Neural-network predictions for known or invented materials.

When Na$_{10}$CuLiS$_{16}$ [P-4m2, #115] is calculated with ML-r²SCAN, the stiffness matrix element C$_{13}$ is 20 GPa.
When SbSe$_2$ [Cm, #8] is calculated with ML-r2SCAN+SOC, the spin splitting ΔE$_{VB}$ is 44.70 meV.